Machine-learning estimates, not calculations

crystal	symmetry	system	theory	remark	result
alpha-aluminum oxide	-	complex formed by the vanadium interstitial and the carbon interstitial	ML-predicted DFT-HSE06	shallow levels aren't counted	transition level above valence band (+6/+3) 1.44 eV
monoclinic zirconium dioxide	P2_1/c	chlorine–niobium defect pair (Cl(i)–Nb(Zr))	surrogate DFT-HSE06	shallow levels aren't counted	transition level above valence band (+1/0) 3.25 eV
germanium (Ge)	-	titanium–sulfur defect pair (TiGe–SGe)	surrogate DFT-HSE06	shallow levels aren't counted	transition level above valence band (+1/0) 0.28 eV
h-BN	P63/mmc	C on B's site next to P on B's site	ML-DFT-HSE06	shallow levels aren't counted	transition level above valence band (+2/+1) 1.99 eV
baddeleyite-type hafnia	-	tin–beryllium defect pair (SnHf–BeHf)	surrogate DFT-HSE06	shallow levels aren't counted	transition level above valence band (-2/-4) 4.74 eV
bixbyite indium(III) oxide	Ia-3	zirconium–scandium defect pair (ZrIn–ScIn)	ML-DFT-HSE06	shallow levels aren't counted	transition level above valence band (+2/+1) 0.1 eV
cubic yttria	Ia-3	sodium–calcium defect pair (NaY–CaY)	ML-DFT-HSE06	shallow levels aren't counted	transition level above valence band (-1/-2) 1.51 eV
silicon (Si)	-	complex formed by the vanadium interstitial and substitutional hafnium	ML-estimated DFT-HSE06	shallow levels aren't counted	transition level above valence band (+1/0) 1.01 eV
IGZO (InGaZnO4)	P2/m	magnesium–calcium defect pair (MgIn–CaZn), ordered alloy	ML-DFT-HSE06	shallow levels aren't counted	transition level above valence band (+1/0) 0.2 eV
2H-tungsten diselenide	P6_3/mmc	vacancy–zirconium defect pair (VSe–ZrW)	ML-estimated DFT-HSE06	shallow levels aren't counted	transition level above valence band (0/-1) 0.17 eV
fluorite calcium fluoride	-	copper–rhenium defect pair (Cu(i)–Re(Ca))	estimated DFT-HSE06	shallow levels aren't counted	transition level above valence band (+4/+3) 2.63 eV
hafnon (hafnium silicate)	-	potassium–scandium defect pair (K(i)–Sc(Si))	ML-DFT-HSE06	shallow levels aren't counted	transition level above valence band (0/-2) 6.52 eV
diamond (carbon)	-	carbon–silicon defect pair (C(i)–Si(C))	ML-DFT-HSE06	shallow levels aren't counted	transition level above valence band (-1/-2) 4.59 eV
Si2N2O	Cmc21	O on N's site next to interstitial Mn	ML-estimated DFT-HSE06	shallow levels aren't counted	transition level above valence band (+1/0) 3.48 eV
low quartz (silica)	-	vacancy–tin defect pair (VO–SnSi)	ML-predicted DFT-HSE06	shallow levels aren't counted	transition level above valence band (0/-1) 6.23 eV
3C-SiC	F-43m	Be on C's site next to interstitial Cr	ML-DFT-HSE06	shallow levels aren't counted	transition level above valence band (+2/+1) 0.68 eV
rutile TiO2	P42/mnm	Sc on Ti's site next to a vacancy of Ti	ML-DFT-HSE06	shallow levels aren't counted	transition level above valence band (0/-1) 0.59 eV
zinc-blende InP	F-43m	Ga on P's site next to interstitial P	estimated DFT-HSE06	shallow levels aren't counted	transition level above valence band (0/-1) 1.08 eV
tetragonal STO	I4/mcm	phosphorus–hafnium defect pair (PTi–HfTi)	estimated DFT-HSE06	shallow levels aren't counted	transition level above valence band (+1/-1) 3.28 eV
2H-molybdenum disulphide	-	tungsten–gallium defect pair (WMo–GaMo)	estimated DFT-HSE06	shallow levels aren't counted	transition level above valence band (-2/-3) 1.14 eV
zinc oxide (ZnO)	-	vacancy–strontium defect pair (VZn–SrZn)	surrogate DFT-HSE06	shallow levels aren't counted	transition level above valence band (-1/-2) 1.24 eV
gallium nitride (GaN)	-	manganese–tin defect pair (Mn(i)–Sn(Ga))	ML-estimated DFT-HSE06	shallow levels aren't counted	transition level above valence band (+3/+2) 1 eV
cubic scandia	Ia-3	vacancy–iodine defect pair (VO–IO)	estimated DFT-HSE06	shallow levels aren't counted	transition level above valence band (+5/+3) 0.09 eV
rutile tin dioxide	P4_2/mnm	magnesium–gallium defect pair (MgSn–GaSn)	ML-predicted DFT-HSE06	shallow levels aren't counted	transition level above valence band (0/-1) 1.02 eV